Machine-learning estimates, not calculations

ML-estimated DFT-HSE06 run on 4H-silicon carbide (P63mc, #186), Co–Be defect pair (Co_Si–Be_Si) (remark: shallow levels aren't counted) finished: donor level (+/0) above E_v = 0.06 eV